Predictions of a model fitted to DFT for known or invented materials (not first-principles results).

formula & space group & method & remark & estimated minimum direct band gap with spin-orbit coupling [eV] \\
\hline
tetragonal Cd1 Cu2 O4 & I4$_1$/a & ML-GW (G0W0@r2SCAN) & - & 1.44 \\
tetragonal K1 Li1 O5 P1 Sm1 & P4/nmm & ML-r2SCAN & 4f levels left out & 5.24 \\
monoclinic Al1 Mo2 Se8 V2 & Cm & ML-r2SCAN & - & 0.38 \\
Ba6Te5Se & C2/m & ML-HSE06 & - & 2.42 \\